## CuAc2O4 in P4/nmm, tetragonal
ML-r2SCAN+U shifted to the HSE06 gap results
double refraction at long wavelengths: 0.28

## C9H12MgN2O7 in P-1, triclinic
ML-r2SCAN+rVV10 shifted to the HSE06 gap results
double refraction at long wavelengths: 0.30